Estimates, from a fitted model

Columns: ML-estimated unit-cell parameter c [Angstrom]; ML-estimated shear modulus [GPa]; ML-estimated average volume per atom [Å³]
Ag₃SmGa₂ (P6/mmm, #191), 4.862, 35.2, 19.11
SrAg₂.₂₇Si₁.₇₃ (I4/mmm, #139), 10.82, 41.1, 20.2
AgSmGe (P-62m, #189), 3.997, 53, 21.2
AuGaCe (P-62m, #189), 4.500, 33.2, 22.2
Zr₂Al₀.₂Sb₀.₈C (P6₃/mmc, #194), 17.30, 85, 17.54
CsGeF4 (P4/nmm), 8.40, 11.6, 18.47
CuTmGe (P6₃mc, #186), 6.90, 59, 18.12
SnBi4Se7 (P-3m1), 22.59, 20.8, 28.2